Surrogate-model predictions

Task: estimate the surrogate r2SCAN+rVV10 result for Fm-3m Ca(111) on Cmmm Ta5B6(010).
Answer: work of interfacial separation 3.04 J/m²

Task: estimate the surrogate r2SCAN+rVV10 result for I4/mmm Mn3Ga(001) on Pm-3m AuZn(111).
Answer: work of interfacial separation 2.84 J/m²

Q: What does surrogate r2SCAN+rVV10 give for Pm-3m HoRh(100) on Pm-3m TbMg(100)?
A: The work of interfacial separation is 3.33 J/m².

Task: estimate the surrogate r2SCAN+rVV10 result for rhombohedral RbYS2 (0001) covered by cubic Li2S (111).
Answer: work of interfacial separation 0.25 J/m²

Task: estimate the surrogate r2SCAN+rVV10 result for cubic BaNbO3 (110) covered by tetragonal WB (001).
Answer: work of interfacial separation 1.62 J/m²

Q: What does surrogate r2SCAN+rVV10 give for trigonal PtSe2 (0001) covered by face-centered cubic Ag (111)?
A: The work of interfacial separation is 0.93 J/m².

Task: estimate the surrogate r2SCAN+rVV10 result for Pm-3m TmIn3(110) on R-3m RbLaO2(0001) (remark: this method failed a lab check: work of separation).
Answer: work of interfacial separation 0.4 J/m²

Q: What does surrogate r2SCAN+rVV10 give for trigonal Ti3O (0001) covered by tetragonal WSi2 (110)?
A: The work of interfacial separation is 4.88 J/m².

Task: estimate the surrogate r2SCAN+rVV10 result for SiO2 (100) (P4_12_12) covered by cubic LaSn3 (110) (remark: this method failed a lab check: work of separation).
Answer: work of interfacial separation 2.54 J/m²

Q: What does surrogate r2SCAN+rVV10 give for tetragonal ZnGa2Te4 (100) covered by cubic CdS (100)?
A: The work of interfacial separation is 1.46 J/m².

Task: estimate the surrogate r2SCAN+rVV10 result for orthorhombic Ca3VN3 (010) covered by C40 TaGe2 (0001) (remark: this method failed a lab check: work of separation).
Answer: work of interfacial separation 1.77 J/m²

Task: estimate the surrogate r2SCAN+rVV10 result for tetragonal MgAs4 (100) covered by cubic KMgF3 (100).
Answer: work of interfacial separation 0.33 J/m²